Properties predicted by machine learning for known or invented materials

Q: What does ML-r²SCAN give for SiSn6TeSe7 [Pnma] (at a temperature of 300 K)?
A: The isotopically pure lattice thermal conductivity is 0.73 W/(m K).

Q: What does ML-r²SCAN give for Ga3SiGe24As5 [R3m] (temperature: 300)?
A: The mean lattice thermal conductivity with one isotope of each element at 300 K by the Boltzmann equation in r2SCAN is 26.8 W/(m K).

Q: What does ML-r²SCAN give for ScAlCO [Cmce]?
A: The mean lattice thermal conductivity with one isotope of each element at 300 K by the Boltzmann equation in r2SCAN is 18.2 W/(m K).

Task: estimate the ML-r²SCAN result for GeZnF6 [R-3] (at a temperature of 300 K).
Answer: isotopically pure lattice thermal conductivity 5.6 W/(m K)

Task: estimate the ML-r²SCAN result for PrZn3P3 [P6_3/mmc] (at a temperature of 300 K).
Answer: isotopically pure lattice thermal conductivity 4.0 W/(m K)

Task: estimate the ML-r²SCAN result for Ba10Ca8Cu3O25 [I-42d].
Answer: mean lattice thermal conductivity with one isotope of each element at 300 K by the Boltzmann equation in r2SCAN 1.45 W/(m K)

Task: estimate the ML-r2SCAN+rVV10 result for Ba3Mg2InAg2Sb5 [Cc] (at 300 K).
Answer: isotopically pure lattice thermal conductivity 0.84 W/(m K)

Task: estimate the ML-r2SCAN+rVV10 result for ZnCd2Te3 [Cc] (at 300 K).
Answer: isotopically pure lattice thermal conductivity 4.1 W/(m K)

Task: estimate the ML-r²SCAN result for CsNpSbO6 [Imma] (temperature: 300).
Answer: mean lattice thermal conductivity with one isotope of each element at 300 K by the Boltzmann equation in r2SCAN 3.8 W/(m K)

Task: estimate the ML-r²SCAN result for Sr6YIn(BO3)6 [R-3] (at 300 K).
Answer: isotopically pure lattice thermal conductivity 1.70 W/(m K)

Task: estimate the ML-r²SCAN result for BeP2 [C2/c] (at a temperature of 300 K).
Answer: isotopically pure lattice thermal conductivity 91 W/(m K)

Task: estimate the ML-r²SCAN result for Sr3Li10Zn4Ge2O16 [Cmc2_1].
Answer: mean lattice thermal conductivity with one isotope of each element at 300 K by the Boltzmann equation in r2SCAN 2.66 W/(m K)

Q: What does ML-r2SCAN+U give for NiSnO3 [P6_322] (at a temperature of 300 K)?
A: The isotopically pure lattice thermal conductivity is 16.3 W/(m K).

Q: What does ML-r2SCAN+rVV10 give for AgZn2AlTe4 [I-42m]?
A: The mean lattice thermal conductivity with one isotope of each element at 300 K by the Boltzmann equation in r2SCAN is 4.3 W/(m K).

Q: What does ML-r²SCAN give for SrAl2O(BO3)2 [R-3c] (at a temperature of 300 K)?
A: The isotopically pure lattice thermal conductivity is 2.36 W/(m K).

Q: What does ML-r²SCAN give for Li3MgMnRhO6 [R3c] (temperature: 300)?
A: The mean lattice thermal conductivity with one isotope of each element at 300 K by the Boltzmann equation in r2SCAN is 10.1 W/(m K).

Q: What does ML-r2SCAN+rVV10 give for AlSiS3 [P-31m]?
A: The mean lattice thermal conductivity with one isotope of each element at 300 K by the Boltzmann equation in r2SCAN is 13.3 W/(m K).

Q: What does ML-r²SCAN give for Cu2MnGeTe2S2 [C2] (at a temperature of 300 K)?
A: The isotopically pure lattice thermal conductivity is 4.5 W/(m K).

Task: estimate the ML-r²SCAN result for PbMgZnF6 [P-31c] (at a temperature of 300 K).
Answer: isotopically pure lattice thermal conductivity 1.99 W/(m K)

Task: estimate the ML-r²SCAN result for BeGa2SnP4 [I-42m].
Answer: mean lattice thermal conductivity with one isotope of each element at 300 K by the Boltzmann equation in r2SCAN 49 W/(m K)

Q: What does ML-r²SCAN give for La4Au2O9 [P-421c] (at 300 K)?
A: The isotopically pure lattice thermal conductivity is 3.7 W/(m K).

Q: What does ML-r²SCAN give for BaSr7Hf8O24 [P1] (temperature: 300)?
A: The mean lattice thermal conductivity with one isotope of each element at 300 K by the Boltzmann equation in r2SCAN is 2.80 W/(m K).

Task: estimate the ML-r²SCAN result for LiZn2ScS4 [R-3m] (temperature: 300).
Answer: mean lattice thermal conductivity with one isotope of each element at 300 K by the Boltzmann equation in r2SCAN 4.9 W/(m K)

Q: What does ML-r²SCAN give for C15H13NO5S [P-1] (at 300 K)?
A: The isotopically pure lattice thermal conductivity is 1.48 W/(m K).